Read every value below as a machine-learned estimate of what the stated method would give, not as a calculation or measurement. Some random noise has been added.

As for the In_Si substitutional defect at the buried interface of YGa2-covered SiGe(001) (remark: an idealized interface), the minimum segregation energy (interface minus semiconductor interior, at the most favourable site) with surrogate DFT-r2SCAN comes out at -1.2 eV.
The table lists the surrogate DFT-r2SCAN segregation energy (minimum dopant energy over interface sites minus its energy within the semiconductor) for scandium at an interstitial site located at the silicon(001)/zirconium monogermanide boundary (remark: an idealized interface) as about -3.72 eV.
In the surrogate DFT-r2SCAN description of the hydrogen interstitial where calcium oxide meets silicon(001) (remark: an idealized interface; a learned potential made the glass), the segregation energy (final minus initial energy as the dopant leaves the semiconductor interior for the best interface site) is about -1.00 eV.
Density functional theory with surrogate DFT-r2SCAN puts the segregation energy (best interface site versus semiconductor bulk, negative values favour pile-up) for a single zinc interstitial at the ScRu (relaxed from COD 1523180)/germanium(001) interface (remark: an idealized interface) at -2.3 eV.
Using surrogate DFT-r2SCAN, we find that the interfacial segregation energy for one phosphorus atom in place of a host Si atom at the boundary between silicon(111) and a film of calcium digermanide (remark: an idealized interface) is -1.1 eV.
For an interface between TiIr and germanium(001) containing one fluorine atom in an interstitial position (remark: an idealized interface), the interface segregation energy (referenced to the dopant inside the semiconductor, negative if the best interface site attracts it) at the surrogate DFT-r2SCAN level of theory is about -1.6 eV.
System: one tin atom in place of a host Si atom located at the silicon(111)/lutetium boundary (remark: an idealized interface); functional: surrogate DFT-r2SCAN; segregation energy (negative when the best interface site is more stable than a site inside the semiconductor): -1.0 eV.
